Formula & Method & Remark & Work of separation [J/m²] \\
\hline
I4/mmm Hf3Te2(001) on Fm-3m Al(110) & ML-r²SCAN+rVV10 & this method failed a lab check & 0.57 \\
Pm-3m KMgF3(100) on C2/c Bi2Se3O10(110) & ML-r²SCAN+rVV10 & this method failed a lab check & 0.48 \\
P6/mmm YGa2(11-20) on Pm-3n W(111) & ML-r²SCAN+rVV10 & this method failed a lab check & 4.11 \\
YGa2(0001)/BaHI(001) interface & ML-r²SCAN+rVV10 & this method failed a lab check & 0.70 \\